Predictions of a model fitted to DFT for known or invented materials (not simulated directly)

When La on Sr's site in Sr3SnSeS3 [Pmn21] (in the growth that favours it most) is calculated with ML-r2SCAN with HSE06 band edges (remark: further charges may be stable), the formation energy (EF = Eg/2) is 0.2 eV.
When a Si atom occupying a P lattice site (SiP) in RhP2 (rhodium diphosphide) [P2_1/c, monoclinic] (growth conditions most conducive to defect formation) is calculated with ML-r2SCAN with HSE06 band edges (remark: further charges may be stable), the formation energy (EF = Eg/2) is 0.7 eV.